Formula & Symmetry & System & Method & Defect formation energy E$_{form}$ of a closely spaced antisite pair [eV] \\
\hline
Th$_9$Zr$_3$Ga$_4$Ag$_{12}$Pb$_{12}$ & P2/m & pair of Ag_Pb and Pb_Ag antisite defects, charge: 0 & ML-r2SCAN meta-GGA & 0.3 \\
Se$_5$S & C2/c & pair of Se_S and S_Se antisite defects, charge: 0 & ML-r2SCAN+rVV10 & 0.1 \\
YCrB$_4$ & Pbam & pair of B_Cr and Cr_B antisite defects, charge: 0 & ML-r2SCAN meta-GGA & 5.1 \\
SrPd$_3$Zn$_3$ & Pmmn & pair of Pd_Zn and Zn_Pd antisite defects, charge: 0 & ML-r2SCAN meta-GGA & 0.8 \\
ZrV$_2$Pd & P4/mmm & V–Zr exchange defect, charge: 0 & ML-r2SCAN meta-GGA & 0.5 \\
Pd$_8$Ga$_2$Si & C2/m & pair of Ga_Pd and Pd_Ga antisite defects, charge: 0 & ML-r2SCAN meta-GGA & 1.2 \\
MgZrIn & P4mm & Mg and In on each other's sites, charge: 0 & ML-r2SCAN meta-GGA & 0.4 \\
HfAs & P-6m2 & As and Hf on each other's sites, charge: 0 & ML-r2SCAN meta-GGA & 7.2 \\
CsMg$_3$ScTeSe$_4$ & R3m & pair of Sc_Cs and Cs_Sc antisite defects, charge: 0 & ML-r2SCAN+rVV10 & 3.6 \\
RaBiO$_3$ & I4/m & pair of Ra_Bi and Bi_Ra antisite defects, charge: 0 & ML-r2SCAN+U & 2.4 \\
Cr$_3$GaC & Pm-3m & pair of Cr_Ga and Ga_Cr antisite defects, charge: 0 & ML-r2SCAN meta-GGA & 2.4 \\
SrTiSi$_3$O$_9$ & P-6c2 & pair of Si_Ti and Ti_Si antisite defects, charge: 0 & ML-r2SCAN meta-GGA & 1.4 \\